Surrogate-model predictions for real and hypothetical materials (not calculations):

1. film of orthorhombic Tl2BeF4(001) on monoclinic LuNbO4(010): ML-r2SCAN+rVV10 (remark: this method failed a lab check) ideal work of separation (W_sep) 0.55 J m⁻²